Estimated by a model fitted to DFT

At the estimated r2SCAN+rVV10 level, a tetragonal Si3Ge(110) [diamond structure (100)]/hexagonal ZnO(11-20) stack shows a work of separation per unit area of 1.94 J/m².
According to estimated r2SCAN+rVV10, a cubic Ca(110)/orthorhombic Ge2ON2(110) stack (remark: this method failed a lab check: work of separation) has a work of separation per unit area of 3.38 J/m².
According to estimated r2SCAN+rVV10, a trigonal Sm2O2S(01-11)/monoclinic Bi2In4S9(001) stack has a work of separation per unit area of 0.67 J/m².
At the estimated r2SCAN+rVV10 level, a tetragonal Gd2BiO2(101)/hexagonal BaAg5(11-21) stack shows a work of separation per unit area of 1.11 J/m².
At the estimated r2SCAN+rVV10 level, a hexagonal Hf5Al3N(10-10)/cubic Ag2O(110) stack (remark: this method failed a lab check: work of separation) shows a work of separation per unit area of 4.92 J/m².
According to estimated r2SCAN+rVV10, a hexagonal Lu(0001)/monoclinic Ir4Si5(001) stack has a work of separation per unit area of 4.37 J/m².
According to estimated r2SCAN+rVV10, a cubic Ta(111)/hexagonal PtSb(10-10) stack has a work of separation per unit area of 3.64 J/m².
At the estimated r2SCAN+rVV10 level, P-31m Ta2N(10-10) on Pnma Co2Si(001) shows a work of separation per unit area of 3.95 J/m².
At the estimated r2SCAN+rVV10 level, a tetragonal AuI(001)/TiO2(100) [P42/mnm] stack shows a work of separation per unit area of 0.24 J/m².
According to estimated r2SCAN+rVV10, a cubic HfN(100)/cubic AlSb(100) stack (remark: this method failed a lab check: work of separation) has a work of separation per unit area of 1.81 J/m².
At the estimated r2SCAN+rVV10 level, a tetragonal Ta5Si3(101)/orthorhombic Pd7Se4(100) stack shows a work of separation per unit area of 4.08 J/m².
According to estimated r2SCAN+rVV10, a tetragonal TaO2(100)/hexagonal Sr3GaN3(0001) stack (remark: this method failed a lab check: work of separation) has a work of separation per unit area of 1.24 J/m².
According to estimated r2SCAN+rVV10, Sb(0001) on fluorite-type NiSi2(111) (remark: this method has passed no lab check, and failed one on pairs that react) has an interface separation energy of 0.66 J/m².
According to estimated r2SCAN+rVV10, a rhombohedral CsICl2(10-11)/tetragonal HfSiO4(110) stack has a work of separation per unit area of 0.5 J/m².
At the estimated r2SCAN+rVV10 level, an orthorhombic Fe3Al2Si4(001)/tetragonal VNi3(001) stack shows a work of separation per unit area of 4.57 J/m².
At the estimated r2SCAN+rVV10 level, Fm-3m TiN(100) on P42/mnm IrO2(110) shows a work of separation per unit area of 2.73 J/m².
According to estimated r2SCAN+rVV10, a hexagonal Lu(0001)/cubic NbC(100) stack has a work of separation per unit area of 3.07 J/m².
According to estimated r2SCAN+rVV10, a rhombohedral PtTe(0001)/cubic ThP(100) stack has a work of separation per unit area of 1.09 J/m².
At the estimated r2SCAN+rVV10 level, a tetragonal ZrAl3(101)/cubic K2O(111) stack (remark: this method failed a lab check: work of separation) shows a work of separation per unit area of 0.48 J/m².
At the estimated r2SCAN+rVV10 level, Fd-3m YRh2(100) on P-3m1 La2O3(01-11) (remark: this method failed a lab check: work of separation) shows a work of separation per unit area of 1.47 J/m².
At the estimated r2SCAN+rVV10 level, Bi(0001) on MoN(0001) (δ-MoN structure) (remark: this method has passed no lab check, and failed one on pairs that react) shows an interface separation energy of 0.78 J/m².
At the estimated r2SCAN+rVV10 level, a rhombohedral Pt3Te4(0001)/tetragonal CuAlS2(110) stack (remark: this method failed a lab check: work of separation) shows a work of separation per unit area of 0.31 J/m².
At the estimated r2SCAN+rVV10 level, a cubic Ti2C(100)/orthorhombic YGe3(010) stack shows a work of separation per unit area of 2.77 J/m².
According to estimated r2SCAN+rVV10, a tetragonal Nb4N5(001)/cubic ErSb(100) stack has a work of separation per unit area of 1.45 J/m².